About these data: all values are estimated by a machine-learned model of the named method and are neither calculated nor measured. Some random noise has been added.

For the binding energy (cost of moving the two defects far apart, all species neutral) for the nearest-neighbour configuration of a single C atom replacing Ga and substitutional Fe on the Ga site in GaSb, the ML-HSE06 value is 0.7 eV.
The ML-HSE06 association energy (energy released on pairing, with all species neutral) for a pair of adjacent defects in SiGe comprising substitutional Ga on the Si site and the Li_Ge substitutional defect is about 1.0 eV.
The ML-HSE06 number for the pairwise binding energy of the F adatom and an extra Pd atom on the monolayer on neighbouring sites in monolayer MoSe2 (remark: all defects neutral) is 2.5 eV.
System: an interface between amorphous TiZrO4 and Ge(001) containing the Zr interstitial (remark: an idealized interface; a learned potential made the glass); functional: ML-r2SCAN; segregation energy (final minus initial energy as the dopant leaves the semiconductor interior for the best interface site): -4.57 eV.
In this work, the pairwise binding energy for a complex of one O atom in place of a host F atom and a single C atom replacing F at nearest-neighbour separation in fluorite CaF2 (remark: all defects neutral) at the ML-HSE06 level is 4.6 eV.
At the ML-HSE06 level, the binding energy (separated minus paired, all defects neutral) for the nearest-neighbour pair of C substituting for O and a single Br atom replacing O in SnO (P4/nmm) is 1.12 eV.
